# Neural-network predictions for real and hypothetical materials

ML-r2SCAN with HSE06 band edges run on Pa3Rh3Sb4 (space group I-43d), Te on Sb's site (remark: further charges may be stable) finished: (1+/0) level's depth below the conduction band minimum = 0.15 eV
ML-r2SCAN+rVV10 run on NbMo4ReS12 (space group P-6, hexagonal) finished: E_coh per atom = 5.19 eV per atom